Rough figures, taken from calculations and perturbed at random.

Next is argon hopping between interstitial positions in In<sub>2</sub>O<sub>3</sub> (Ia-3, bixbyite, charge state 0), where approximate r2SCAN puts the E<sub>mig</sub> for 3D diffusion at about 2.6 eV.
The short answer is that the approximate r2SCAN E<sub>m</sub> along [0 1 0] for arsenic hopping between interstitial positions in GeO<sub>2</sub> (P3<sub>1</sub>21, α-quartz, charge state +3) is 1.05 eV.
At the approximate r2SCAN level, the E<sub>mig</sub> for 3D diffusion for lanthanum hopping between interstitial positions in O<sub>2</sub>Ti (P4<sub>2</sub>/mnm, rutile, charge state +3) (remark: The r2SCAN search in the smaller supercell gave a path whose top lies 0.3 eV above this path's highest saddle in that same cell; r2SCAN's barrier changed by -0.38 eV from the smaller supercell to the larger, so it may not be converged in the cell's size; In r2SCAN a form with the displaced host atom further from the guest, or the host further rearranged, lies up to 0.7 eV below the lowest compact form) is 1.3 eV.
For the migration energy for two-dimensional diffusion in the (1 0 0) plane for hydrogen hopping between interstitial positions in O<sub>2</sub>Zr (P2<sub>1</sub>/c, monoclinic, charge state +1), the approximate HSE06 value is 0.39 eV.
Our approximate r2SCAN estimate of the E<sub>m</sub> along [0 0 1] for Na migration by the interstitial mechanism in ZrSiO4 (I41/amd, zircon-type, charge +1) is 0.17 eV.
Our approximate r2SCAN estimate of the E<sub>mig</sub> for 3D diffusion for iron hopping between interstitial positions in HfO<sub>2</sub> (P2<sub>1</sub>/c, monoclinic, charge state +3, unpaired electrons: 3) (remark: If the spin changes on the way, to 5 unpaired electrons, the barrier in r2SCAN could be as low as 3.09 eV; If the spin changes on the way, to 5 unpaired electrons, the barrier in HSE06 could be as low as 2.86 eV) is 4.13 eV.
In this work, the E<sub>mig</sub> for 3D diffusion for titanium hopping between interstitial positions in O<sub>3</sub>Sc<sub>2</sub> (Ia-3, bixbyite, charge state +2, unpaired electrons: 2) at the approximate r2SCAN level is about 2.48 eV.
